# A fitted model's guesses for real and hypothetical materials (not calculations)

Crystal	Space group	System	Functional	Remark	Result
O₄Sr₂Zr	Pbam, #55	Mg substituting for Zr	ML-r2SCAN with HSE06 band edges	further charges may be stable	transition level above valence band (0/-1) 1.19 eV
titanium difluoride	P4₂/mnm, #136	-	ML-r2SCAN+U	-	shear modulus 27.4 GPa
Ba₃Ga₂O₆	I4/mmm, #139	(001) surface	an ML model of the study of adsorption in HSE06+D4 (starting from r2SCAN+rVV10's structures)	-	adsorption energy of CO by HSE06+D4 -0.53 eV
amorphous Mg63Te37 oxynitride with 56% N	-	-	ML-r2SCAN+rVV10	a learned potential made the glass	Young's modulus 76 GPa
ZrO₂ with a VOs overlayer	-	-	ML-r2SCAN	a learned potential made the glass; this method failed a lab check	effective work function 4.17 eV
BaF₈Si₂V	P1̄, #2	-	ML-r2SCAN+U	without LO-TO splitting	highest zone-center phonon 766 cm⁻¹
AlSbSe3	Cmc21	-	ML-r2SCAN and r2SCAN+rVV10	-	electronic permittivity 8.5
Au(100) with a SrHg(100) overlayer	-	-	ML-r2SCAN+rVV10	this method failed a lab check	work of separation 2.33 J/m²
Ni₃O₉Rh₂	R3̄c, #167	(101̄1) surface	ML-r2SCAN	-	work function 6.31 eV
AsBrLi₆O₅	F4̄3m, #216	(331) surface	ML-r2SCAN	-	surface energy 0.66 J/m²
Be₄KO₇Sb	P2₁/c, #14	-	ML-r2SCAN and HSE06	-	electronic permittivity 2.92
Ta2Si	P-62m	-	ML-r2SCAN	-	shear modulus 102 GPa